Machine-learning estimates, not calculations

crystal & system & functional & remark & result \\
\hline
gallium nitride & (As_{Ga}–Be_{Ga}) defect complex & ML-hybrid DFT (HSE06) & shallow levels aren't counted & (-/+) defect level below the bottom of the conduction band 0.28 eV \\
α-alumina & (Be_{Al}–Mn_{Al}) defect complex & ML-predicted hybrid DFT (HSE06) & shallow levels aren't counted & (2-/-) defect level below the bottom of the conduction band 3.97 eV \\
4H-silicon carbide & (Cl_{C}–F_{C}) defect complex & ML-predicted hybrid DFT (HSE06) & shallow levels aren't counted & (0/+) defect level below the bottom of the conduction band 0.68 eV \\
m-zirconia & (Mg_{Zr}–Re_{Zr}) defect complex & ML-hybrid DFT (HSE06) & shallow levels aren't counted & (+/3+) defect level below the bottom of the conduction band 4.44 eV \\
rhombohedral lanthanum aluminate & (Mn_{La}–V_{O}) defect complex & surrogate hybrid DFT (HSE06) & shallow levels aren't counted & (2+/3+) defect level below the bottom of the conduction band 4.45 eV \\
magnesium oxide & (Ga_{Mg}–Cu_{i}) defect complex & ML-hybrid DFT (HSE06) & shallow levels aren't counted & (2+/3+) defect level below the bottom of the conduction band 4.58 eV \\
α-quartz germanium dioxide & (Hf_{Ge}–Cl_{i}) defect complex & ML-estimated hybrid DFT (HSE06) & shallow levels aren't counted & (-/0) defect level below the bottom of the conduction band 1.97 eV \\